BaPt5C8 (C2/m) by ML-r2SCAN meta-GGA => rigidity modulus 68 GPa
ZrNb2C2 (Immm, #71) by ML-r2SCAN meta-GGA => rigidity modulus 130 GPa